# Surrogate-model predictions for possibly hypothetical materials

We ran ML-HSE06 on CsCeP$_4$O$_{12}$ (10-3) [P2$_1$] (from the bulk band edges) and found that its E$_{vac}$ − E$_{VBM}$ is 7.15 eV.